Estimated by a model fitted to DFT

TaMoN (001)/BaS3 (001) junction by estimated r2SCAN+rVV10 (remark: this method failed a lab check: work of separation) => work of separation 1.01 J/m²
cubic CuI (100)/NaBr (100) junction by estimated r2SCAN+rVV10 => work of separation 0.26 J/m²
Cu2CdSnTe4 (001)/Ca4P2O (001) junction by estimated r2SCAN+rVV10 => work of separation 0.85 J/m²
ThRh3 (100)/LuNiSb (100) junction by estimated r2SCAN+rVV10 (remark: this method failed a lab check: work of separation) => work of separation 3.59 J/m²
Fm-3m ScS(100) on I4/mmm MoSi2(001) by estimated r2SCAN+rVV10 => work of separation 1.96 J/m²
R-3m PdCoO2(01-15) on P42/mnm IrO2(110) by estimated r2SCAN+rVV10 => work of separation 2.17 J/m²
interface between CuPd (110) and aluminium diboride-structured MgB2 (10−11) by estimated r2SCAN+rVV10 (remark: this method has passed no lab check, and failed one on pairs that react) => work of separation 3.26 J/m²
Pm-3m TbHg(111) on Cmcm InBr(110) by estimated r2SCAN+rVV10 (remark: this method failed a lab check: work of separation) => work of separation 2.15 J/m²